{"compound": "interface of LaLu0.5Ga0.5O3 with LaLuO3 on PbHf0.25Ti0.75O3(001)", "method": "an ML model of a dielectric-dependent hybrid with spin–orbit coupling", "remark": "this method failed a lab check", "electron barrier from the first layer into the second [eV]": 0.20}
{"compound": "SrCr2(P2O7)2", "space_group": "P-1", "method": "ML-r²SCAN+U and HSE06", "electronic permittivity": 2.90}
{"compound": "Sc3InGa3", "space_group": "Ima2", "method": "ML-r2SCAN", "bulk modulus [GPa]": 82}
{"compound": "InGaAlSb3(0 1 0) slab", "space_group": "Imm2", "system": "from the bulk band edges", "method": "ML-HSE06", "ionization potential [eV]": 4.81}
{"compound": "CuBSe2", "space_group": "I-42d", "system": "Tm on Cu's site", "method": "ML-HSE06", "remark": "further charges may be stable; 4f levels left out", "transition level above valence band (+1/0) [eV]": 1.47}
{"compound": "K10Cu10Se15S27O18", "space_group": "P2_1/c", "method": "ML-r²SCAN+U", "estimated band gap [eV]": 1.29}
{"compound": "La2RhGe3(1 2 2) slab", "space_group": "Pmm2", "method": "an ML model of the study of adsorption in HSE06+D4 (starting from r²SCAN's structures)", "adsorption energy of F by HSE06+D4 [eV]": -2.14}
{"compound": "WPdPt4", "space_group": "Pmmm", "method": "ML-r2SCAN", "estimated band gap [eV]": 0.00}
{"compound": "KYO2", "space_group": "C2/c", "system": "neutral vacant O site (Va_{O}), O-rich", "method": "ML-r2SCAN", "formation energy [eV]": 7.05}
{"compound": "N4H4SrO6", "space_group": "C2/c", "method": "ML-r²SCAN+rVV10", "mean electron effective mass [electron masses]": 10.2}
{"compound": "K2SrP4O12", "space_group": "I-4", "system": "at 300 K", "method": "ML-r2SCAN", "isotopically pure lattice thermal conductivity [W/(m K)]": 1.10}
{"compound": "KLi2Sm3VFeO10", "space_group": "P-1", "method": "ML-HSE06", "remark": "4f levels left out", "estimated band gap [eV]": 3.41}
{"compound": "Al(100) deposited on Bi2Te2Se(0001)", "method": "ML-r²SCAN+rVV10", "remark": "this method failed a lab check", "work of separation [J/m²]": 0.41}
{"compound": "a-Si23.1Sr14.3Sc4.6O39.5N18.6", "method": "an ML model of a learned potential", "density [g/cm³]": 3.49}
{"compound": "SrCuF4", "space_group": "Cmc2_1", "system": "neutral vacant Sr site (Va_{Sr}), Sr-rich", "method": "ML-r2SCAN", "formation energy [eV]": 10.21}
{"compound": "Zr3Au/6H-SiC(0001)", "method": "ML-r²SCAN with HSE06 band edges", "remark": "this method failed a lab check", "electron barrier [eV]": 0.84}